Output of a DFT surrogate for materials that may not exist:

Formula & Functional & Remark & Result \\
\hline
La$_x$Bi$_{1-x}$ScO$_3$ (x = 0.5)/Sr$_x$Pb$_{1-x}$TiO$_3$ (x = 0.5) heterojunction on LaAl$_{0.5}$In$_{0.5}$O$_3$(001) & an ML model of a dielectric-dependent hybrid + spin-orbit coupling & this method failed a lab check & conduction band step from La$_{0.5}$Bi$_{0.5}$ScO$_3$ to Sr$_{0.5}$Pb$_{0.5}$TiO$_3$ -1.10 eV \\
KNbO$_3$/PbHfO$_3$ heterojunction on AgNbO$_3$(001) & an ML model of a dielectric-dependent hybrid + spin-orbit coupling & this method failed a lab check & conduction band step from KNbO$_3$ to PbHfO$_3$ 1.04 eV \\
La0.5Y0.5ScO3/La0.5Y0.5Al0.25Sc0.75O3 on LaAlO3(001) & an ML model of a dielectric-dependent hybrid + spin-orbit coupling & this method failed a lab check & conduction band step from La$_{0.5}$Y$_{0.5}$ScO$_3$ to La$_{0.5}$Y$_{0.5}$Al$_{0.25}$Sc$_{0.75}$O$_3$ 0.11 eV \\
YGaO3/KTaO3 on YLuO3(001) & an ML model of a dielectric-dependent hybrid + spin-orbit coupling & this method failed a lab check & conduction band step from YGaO$_3$ to KTaO$_3$ -1.64 eV \\
β-Al$_{1.25}$In$_{0.25}$Ga$_{0.5}$O$_3$/β-(Al$_x$In$_{1-x}$)$_2$O$_3$ (x = 0.75) heterojunction on β-Al$_{0.75}$Ga$_{1.25}$O$_3$(010) & an ML model of a dielectric-dependent hybrid + spin-orbit coupling & this method failed a lab check & conduction band step from β-Al$_{1.25}$In$_{0.25}$Ga$_{0.5}$O$_3$ to β-Al$_{1.5}$In$_{0.5}$O$_3$ 0.03 eV \\
LaAl0.75Sc0.25O3/K0.5Na0.5Ta0.25Nb0.75O3 on KNb0.5Sb0.5O3(001) & an ML model of a dielectric-dependent hybrid + spin-orbit coupling & this method failed a lab check & conduction band step from LaAl$_{0.75}$Sc$_{0.25}$O$_3$ to K$_{0.5}$Na$_{0.5}$Ta$_{0.25}$Nb$_{0.75}$O$_3$ -2.80 eV \\
CaSnO3/CaZr0.75Ti0.25O3 on KTa0.25Nb0.75O3(001) & an ML model of a dielectric-dependent hybrid + spin-orbit coupling & this method failed a lab check & conduction band step from CaSnO$_3$ to CaZr$_{0.75}$Ti$_{0.25}$O$_3$ 0.64 eV \\
PbSnO$_3$/Ba$_x$Sr$_{1-x}$ZrO$_3$ (x = 0.5) heterojunction on LaGaO$_3$(001) & an ML model of a dielectric-dependent hybrid + spin-orbit coupling & this method failed a lab check & conduction band step from PbSnO$_3$ to Ba$_{0.5}$Sr$_{0.5}$ZrO$_3$ 1.47 eV \\